Predictions of a model fitted to DFT for real and hypothetical materials (not calculations)

With ML-r²SCAN with hybrid band edges, we obtain for the 4H-SiC–a-Ba0.8Ge0.2O1.2 interface (remark: a learned potential made the glass; this method failed a lab check) an electron barrier of -0.07 eV.

With ML-r²SCAN with hybrid band edges, we obtain for the InGaAs2–a-Lu0.7Ge0.3O1.65 interface (remark: a learned potential made the glass; this method failed a lab check) an electron barrier of 2.39 eV.